Within ML-r²SCAN+rVV10 with HSE06 band edges, δ-NbN (100) on top of AlSb (100) (remark: this method failed a lab check) is found to have an n-type Schottky barrier of 1.11 eV.